Estimates for ideal, clean interfaces

* film of ScAl3 (110) on DyH2 (110): ML-predicted r2SCAN+rVV10 work of separation 1.55 J/m²
* film of SrTiO3 (100) on Li2O (111): ML-predicted r2SCAN+rVV10 work of separation 1.7 J/m²
* Ag (111)/Si3N4 (0001) (β-silicon nitride type) interface: ML-predicted r2SCAN+rVV10 (remark: this method failed its lab check) work of separation 1.01 J/m²
* P4/mmm CuAu(001) on Fddd TiSi2(010): ML-predicted r2SCAN+rVV10 work of separation 3.24 J/m²
* film of Mo2N (001) on Mn2Au (001): ML-predicted r2SCAN+rVV10 work of separation 3.04 J/m²
* Pm-3m NiAl(110) on Pm-3m ScPt3(110): ML-predicted r2SCAN+rVV10 work of separation 4.47 J/m²
* CuPd(110) on W2B(101) (CuAl2 structure): ML-predicted r2SCAN+rVV10 (remark: this method has passed no lab check, and failed one on pairs that react) work of separation 4.31 J/m²
* I4/mmm NbPd3(112) on Cmc21 Mg2PN3(100): ML-predicted r2SCAN+rVV10 (remark: this method failed a lab check: work of separation) work of separation 1.98 J/m²
* Pm-3m ScRh3(111) on Pm-3n Mo3Si(110): ML-predicted r2SCAN+rVV10 work of separation 4.58 J/m²
* R-3m PdCoO2(01-12) on R3m MoS2(0001): ML-predicted r2SCAN+rVV10 (remark: this method failed a lab check: work of separation) work of separation 0.71 J/m²
* Os(0001) on ZrSi2(001) (C49 structure): ML-predicted r2SCAN+rVV10 (remark: this method has passed no lab check, and failed one on pairs that react) work of separation 4.07 J/m²
* film of Lu (0001) on PtCoO2 (01-12): ML-predicted r2SCAN+rVV10 work of separation 4.43 J/m²
* film of YbIn (110) on LaZn (110): ML-predicted r2SCAN+rVV10 work of separation 2.02 J/m²
* Im-3m Nb(110) on Fm-3m SrCl2(110): ML-predicted r2SCAN+rVV10 (remark: this method failed a lab check: work of separation) work of separation 0.72 J/m²
* film of Y2BiO2 (001) on Sb2S3 (101): ML-predicted r2SCAN+rVV10 (remark: this method failed a lab check: work of separation) work of separation 1.98 J/m²
* Cmcm HfGe2(010) on I41/amd Mo2N(001): ML-predicted r2SCAN+rVV10 work of separation 3.07 J/m²
* P63/mmc Tc(10-11) on Pbam Y4C5(010): ML-predicted r2SCAN+rVV10 work of separation 4.08 J/m²
* Fm-3m Ir2P(111) on I4/mcm KN3(100): ML-predicted r2SCAN+rVV10 (remark: this method failed a lab check: work of separation) work of separation 0.88 J/m²
* Fm-3m SnTe(100) on Pnma Ca2Sn(100): ML-predicted r2SCAN+rVV10 work of separation 1.1 J/m²
* film of TaO2 (100) on GaS (0001): ML-predicted r2SCAN+rVV10 (remark: this method failed a lab check: work of separation) work of separation 0.2 J/m²
* Re (0001)/baryte-type BaSO4 (100) interface: ML-predicted r2SCAN+rVV10 (remark: this method failed a lab check: a work of adhesion's change between two substrates) work of separation 0.67 J/m²
* film of FeAs2 (001) on Ba4Ta2O9 (0001): ML-predicted r2SCAN+rVV10 work of separation 0.54 J/m²
* film of CrO2 (110) on Pt (100): ML-predicted r2SCAN+rVV10 work of separation 1.98 J/m²
* C2/m TaAs2(10-1) on Fd-3m C(111): ML-predicted r2SCAN+rVV10 (remark: this method failed a lab check: work of separation) work of separation 2.93 J/m²
* film of PrCd (100) on Zr5Al3C (10-10): ML-predicted r2SCAN+rVV10 work of separation 2.36 J/m²
* I4/mcm Co2B(101) on P63mc ZnO(11-20): ML-predicted r2SCAN+rVV10 (remark: this method failed a lab check: work of separation) work of separation 1.65 J/m²
* film of YRh2 (100) on Hf2Si (101): ML-predicted r2SCAN+rVV10 work of separation 4.18 J/m²
* film of BaSiO3 (001) on tetragonal GeO2 (100): ML-predicted r2SCAN+rVV10 work of separation 0.66 J/m²
* film of Be (0001) on Pt (111): ML-predicted r2SCAN+rVV10 work of separation 5.04 J/m²
* film of W2B (001) on YCu5 (10-10): ML-predicted r2SCAN+rVV10 work of separation 3.85 J/m²
* film of hexagonal YSi2 (10-10) on Cd (0001): ML-predicted r2SCAN+rVV10 work of separation 0.99 J/m²
* film of TiC (100) on IrO2 (100): ML-predicted r2SCAN+rVV10 work of separation 3.19 J/m²